Surrogate-model predictions

We ran ML-predicted DFT-HSE06 on W replacing Al paired with a vacancy on the Al sublattice in α-alumina (R-3c) (remark: shallow levels aren't counted) and found that its ε(0/-1) − E_v is 3.56 eV.
When Hf replacing Y paired with S replacing O in C-type yttrium oxide is calculated with estimated DFT-HSE06, the binding energy of the complex (n-type limit, E_F = E_c, positive means attraction) is 0.6 eV.
When a Na interstitial defect paired with a native O interstitial in monoclinic gallium oxide is calculated with ML-estimated DFT-HSE06, the binding energy of the complex (neutral defects, positive means attraction) is 1.51 eV.
When Lu on Hf's site next to Re on Hf's site in monoclinic HfO2 (P21/c) is calculated with surrogate DFT-HSE06, the binding energy of the complex (Lu(Hf)′ + Re(Hf)′′ → (Lu(Hf)–Re(Hf))′′′, positive means attraction) is -0.42 eV.
When Hf on Al's site next to Hf on Al's site in zinc-blende AlAs (F-43m) is calculated with ML-DFT-HSE06, the binding energy of the complex (Hf(Al)^× + Hf(Al)^× → (Hf(Al)–Hf(Al))^×, positive means attraction) is 0.45 eV.
When Ta on In's site next to Zn on Ga's site in InGaZnO4 (P2/m) (an ordered alloy) is calculated with ML-estimated DFT-HSE06 (remark: shallow levels aren't counted), the ε(+2/+1) − E_v is 0.07 eV.
When substitutional Be paired with a Ni interstitial defect in diamond (carbon) is calculated with surrogate DFT-HSE06, the binding energy of the complex (Be(C)′′ + Ni(i)^× → (Be(C)–Ni(i))′′, positive means attraction) is 0.92 eV.
When a Be interstitial defect paired with a Cl interstitial defect in diamond cubic silicon (Fd-3m) is calculated with surrogate DFT-HSE06, the binding energy of the complex (Be(i)^× + Cl(i)^× → (Be(i)–Cl(i))^×, positive means attraction) is 1.14 eV.